Machine-learning estimates for materials that may not exist (not first-principles results)

LuCuBi intermetallic [P-62m] | ML-r²SCAN | highest plasma frequency ωp in any direction 3.13 eV
Al2 I1 Ni1 O8 [Cmmm] | ML-r²SCAN shifted to the HSE06 gap | double refraction for 589 nm light 0.59
CaY2Cu2AgAs3 [Amm2] | ML-r²SCAN | stiffness coefficient c44 43.2 GPa
CeNa2 intermetallic [Fm-3m] | ML-r²SCAN | unscreened Drude plasma frequency ħω_p 2.00 eV
CuGaZr2N8 (copper gallium zirconium nitride) [I-4m2] | ML-r²SCAN | specific heat at constant volume at 298 K 0.521 J/g·K
TiTh2N2 [R-3m], neutral N vacancy | ML-r²SCAN | change in net spin moment caused by a single vacancy 0.004 Bohr magnetons
Np2DyScP4 (neptunium dysprosium scandium phosphide) [P2/m] | ML-r²SCAN (remark: 4f moments left out) | spin polarization at EF 44 %
Ca20Si2Ge3N20 [P21/c] | ML-HSE | sub-bandgap reflectance 0.142